Within ML-r2SCAN with HSE06's shift, gallium lithium oxide glass (Li/(Ga+Li) = 0.3) (remark: a learned potential made the glass; this method failed a lab check) is found to have an estimated Tauc gap of 3.57 eV.